Calculated results with some random noise added

{"formula": "In2O3", "case": "interstitially diffusing Na, q = +1, bixbyite", "xc": "approximate r2SCAN", "activation energy for migration (in all three dimensions) [eV]": 1.26}
{"formula": "diamond cubic Si", "sg": "Fd-3m", "case": "B_Si substitutional defect directly beside an interstitial F atom", "xc": "approximate HSE06", "pair binding energy for a Fermi level at the valence band's top [eV]": 0.84}